Estimated by a model fitted to DFT

formula & functional & remark & work of separation [J/m²] \\
\hline
fcc Pd (110) on a cubic LaRu$_2$ (110) substrate & estimated r2SCAN+rVV10 & - & 4.48 \\
GeO$_2$ (0001) (quartz structure)/Be (0001) interface & estimated r2SCAN+rVV10 & this method failed a lab check: a work of adhesion's change between two substrates & 0.3 \\